Approximate values from a learned model:

formula, theory, remark, result
MgB₂(10−11) (aluminium diboride structure)–Fe(110) interface, ML-r2SCAN+rVV10, this method failed a lab check, work of separation (WoS) 3.50 J m⁻²
amorphous 88.9TeO₂·8.3Nb₂O₅·2.8Bi₂O₃, ML-r2SCAN+rVV10, a learned potential made the glass, formation energy E_f -1.40 eV atom⁻¹